Estimated by a model fitted to DFT

We ran surrogate HSE06 on the Ca–Ca complex (Ca_Si–Ca_Si) in β-silicon nitride (remark: shallow levels aren't counted) and found that its (+1/0) defect level above the top of the valence band is 0.31 eV. We ran surrogate HSE06 on the Si–Sn complex (Si_O–Sn_Al) in alpha-alumina (remark: shallow levels aren't counted) and found that its (+7/+5) defect level above the top of the valence band is 0.73 eV. When the C–Ca complex (C_P–Ca_In) in zinc-blende indium phosphide is calculated with surrogate HSE06 (remark: shallow levels aren't counted), the (+2/+1) defect level above the top of the valence band is 0.01 eV. When the Sn–Cu complex (Sn_Si–Cuᵢ) in hafnon (hafnium silicate) is calculated with ML-estimated HSE06 (remark: shallow levels aren't counted), the (+3/+2) defect level above the top of the valence band is 0.41 eV. When the vacancy–Li complex (V_Cd–Liᵢ) in zinc-blende cadmium telluride (space group F4̄3m) is calculated with ML-HSE06 (remark: shallow levels aren't counted), the (+1/-1) defect level above the top of the valence band is 0.22 eV. When the C–vacancy complex (C_O–V_Zr) in monoclinic zirconia is calculated with ML-estimated HSE06 (remark: shallow levels aren't counted), the acceptor ionization energy (0/-1) is 3.37 eV. We ran estimated HSE06 on the C–W complex (C_Hf–W_Hf) in m-hafnium oxide (remark: shallow levels aren't counted) and found that its acceptor ionization energy (0/-1) is 4 eV. We ran ML-HSE06 on the F–Cu complex (F_Se–Cuᵢ) in 2H-tungsten diselenide (space group P6₃/mmc) (remark: shallow levels aren't counted) and found that its acceptor ionization energy (0/-1) is 1.42 eV. When the Be–Zn complex (Be_In–Zn_In) in cubic indium oxide is calculated with estimated HSE06 (remark: shallow levels aren't counted), the (+1/0) defect level above the top of the valence band is 0.89 eV. We ran estimated HSE06 on the Nb–W complex (Nb_Zr–W_Si) in ZrSiO₄ (zirconium silicate) (space group I4₁/amd) (remark: shallow levels aren't counted) and found that its (+1/0) defect level above the top of the valence band is 4.19 eV. We ran estimated HSE06 on the Sn–Mn complex (Sn_Al–Mnᵢ) in zinc-blende aluminum arsenide (space group F4̄3m) (remark: shallow levels aren't counted) and found that its (+2/+1) defect level above the top of the valence band is 1.08 eV. When the C–K complex (C_O–Kᵢ) in ceria (CeO₂) is calculated with ML-HSE06 (remark: shallow levels aren't counted), the (+7/+5) defect level above the top of the valence band is 1.76 eV. We ran ML-HSE06 on the vacancy–C complex (V_O–Cᵢ) in wurtzite beryllium oxide (space group P6₃mc) (remark: shallow levels aren't counted) and found that its acceptor ionization energy (0/-1) is 6.33 eV. When the Ti–Ti complex (Ti_Mg–Ti_Mg) in periclase (magnesium oxide) is calculated with surrogate HSE06 (remark: shallow levels aren't counted), the (+2/+1) defect level above the top of the valence band is 4.3 eV. We ran ML-predicted HSE06 on the As–H complex (As_Hf–Hᵢ) in HfZrO₄ (HZO) (space group Pc) (alloy in an ordered configuration) (remark: shallow levels aren't counted) and found that its (+2/0) defect level above the top of the valence band is 3.17 eV. When the Cl interstitial complexed with the vanadium interstitial in h-boron nitride is calculated with estimated HSE06 (remark: shallow levels aren't counted), the (+2/+1) defect level above the top of the valence band is 1.27 eV.